Q: What does ML-r²SCAN give for Cu4 Ga1 Li6 Pt2 Sr4 [R3̄m, No. 166]?
A: The bulk modulus is 36.2 GPa.

Q: What does ML-r2SCAN+U give for Ca1 F14 Fe2 Mn1 Sn2 [C2/c, No. 15]?
A: The bulk modulus is 47.9 GPa.

Task: estimate the ML-r2SCAN+rVV10 result for AgIn15Se16S8 [P1].
Answer: bulk modulus 19.1 GPa

Q: What does ML-r²SCAN give for Ca9 Pd1 [P3̄1m, No. 162]?
A: The bulk modulus is 19.1 GPa.